All results below come from a machine-learned surrogate that estimates what the named method would give; none is a calculation or measurement. Some random noise has been added.

When the Cr_i defect and interstitial Cl side by side in germanium is treated with ML-estimated HSE06, the binding energy (drop in energy from two distant neutral defects to one neutral pair) is about 0.1 eV.
The table lists the ML-estimated HSE06 defect-defect binding energy for the Al_Ge substitutional defect adjacent to As occupying one Ge site in Ge (remark: all defects neutral) as 1.20 eV.
The predicted full dissociation energy (cost of separating the cluster into a vacancy and individual dopants, all neutral) for the P3MgV cluster in germanium, using ML-estimated HSE06, is 5.9 eV.
When a complex of one vacancy and three B on adjoining lattice sites in silicon after capturing the Fe interstitial is treated with ML-estimated HSE06, the interstitial detachment energy (cost of moving the added interstitial far from the cluster, all species neutral) is 2.6 eV.
ML-estimated HSE06 neutral-pair binding energy for a defect pair in SiGe, ordered as zinc blende (the real alloy is random) with the Zr_Ge substitutional defect next to interstitial Zr: 1.50 eV.
Note that the ML-estimated HSE06 binding energy (drop in energy from two distant neutral defects to one neutral pair) for silicon containing B at an interstitial site and interstitial Nb as nearest neighbours is 2.0 eV.
Note on interstitial Al trapped by a vacant site bordered by four Te in substitutional positions in germanium: interstitial binding energy (relative to the existing neutral cluster and a distant neutral interstitial, positive if bound) with ML-estimated HSE06 is 2.0 eV.
Result for a defect pair in germanium with a single Ti interstitial next to an extra Ag atom between lattice sites, ML-estimated HSE06 level, neutral-state binding energy: 0.67 eV.
ML-estimated HSE06 predicts the pairwise binding energy for a complex of Se on the Si sublattice and an interstitial Hf atom at nearest-neighbour separation in SiGe (remark: all defects neutral) to be 1.3 eV.
Note that the ML-estimated HSE06 cumulative binding energy for the Be2In2V complex in silicon (remark: all defects neutral) is 6.0 eV.
For an empty Si lattice site paired with Cr occupying one Si site at nearest-neighbour distance in SiGe, ordered as zinc blende (the real alloy is random) (remark: all defects neutral), the defect-defect binding energy expected from ML-estimated HSE06 is 0.3 eV.
[ML-estimated HSE06] The defect-defect binding energy for W at an interstitial site adjacent to the Fe-on-Si substitution in Si (Fd-3m) (remark: all defects neutral) is 1.9 eV.
The ML-estimated HSE06 value of the pair binding energy for the nearest-neighbour configuration of a single Y atom replacing Ge and the Zr_i defect in SiGe, ordered as zinc blende (the real alloy is random) (remark: all defects neutral) is 2.2 eV.
